Estimates, from a fitted model

Columns: ML-estimated static dielectric constant; ML-estimated incompressibility [GPa]
FeRu3Se7 is 20.4 136
Ca3Si2Fe6O16 is 17.5 144
MgGe2ZnO6 is 9.2 130
SrTi0.11Sn0.89O3 (space group P4mm) is 23.5 161
Mg0.12Zn0.88O is 7.9 137
Nd3.84GeRh0.16O8 is 16.9 138
Sr6Tm2Re4O17 is 18.3 146
K3Eu2Cd3H13 is 10.6 25.2
Ba6In2Sn2H12O19 is 12.7 55
Ni7Sb10Cl8O18 is 9.6 40.8
TaSiAlS6 (space group P42/mnm) is 13.7 34.4
Tm2Ge2O6.72Se0.28 is 11.4 159
NaI0.95F0.05 is 7.1 17.1
BeAs2 is 11.8 71
Rb5B19Se31 (space group C2/c) is 7.8 19.1
NaScTi2O6 (space group R3c) is 50.1 148